Approximate values: calculated results with some random noise added.

The predicted segregation energy from the bulk for the phosphorus interstitial at site 3 (1 Ti and 4 Si neighbours) in an amorphous Ti0.50Si0.50 contact layer on silicon (sample 6), using approximate r2SCAN (VASP, unrelaxed), is about 2.0 eV.
Our approximate hybrid DFT (HSE06) estimate of the transition level above valence band (+2/0) for the complex formed by S substituting for O and Sn substituting for Zn in wurtzite zinc monoxide is about 2.53 eV.
Note on S for Si in plane 1 (site 1, with 4 Si as neighbours) at a contact of amorphous Ti0.33Si0.67 on Si, sample 3: shift of the electron barrier with approximate r2SCAN (VASP, relaxed) is -0.5 eV.
Q: What is the approximate DFT (r2SCAN) segregation energy (from the interior of Si0.5Ge0.5) for substitutional Sn on Ge or Si sites at the Si0.5Ge0.5/Ge(001) interface (1.55×10¹⁴ per cm²) (remark: the alloy is an ordered stand-in)? A: -0.10 eV.
Approximate hybrid DFT (HSE06) | S on O's site next to interstitial O in monoclinic HfO2 (P21/c) (remark: S_O–O_i(+4) has rearranged away from the named sites; S_O–O_i(+2) has rearranged away from the named sites) | transition level above valence band (+4/+2) | 1.1 eV
For reference, the approximate PBE0 transition level above valence band (+4/+2) for the complex formed by C substituting for O and Ca substituting for Hf in baddeleyite-type hafnium(IV) oxide (remark: the host may rearrange around C_O–Ca_Hf(+4)) is about 2.4 eV.
For the complex formed by Al substituting for Si and a N vacancy in beta-trisilicon tetranitride (P6_3/m, no. 176) (remark: at or just beyond a band edge in HSE06), the approximate hybrid DFT (HSE06) transition level above valence band (-2/-3) is 6.06 eV.
For the complex formed by Y substituting for La and an O vacancy in A-type lanthanum sesquioxide, the transition level below conduction band (+1/0) expected from approximate hybrid DFT (HSE06) is 1.22 eV.
Approximate DFT (r2SCAN) upper bound on the migration barrier (in all three dimensions) for diffusion of O-site Cl via O vacancies in β-gallium sesquioxide (singly positive): about 4.3 eV.
Approximate hybrid DFT (HSE06) puts the binding energy (positive if they attract) (between neutral defects) for the complex formed by C substituting for Ga and Mn substituting for Ga in wurtzite gallium mononitride at 2.03 eV.
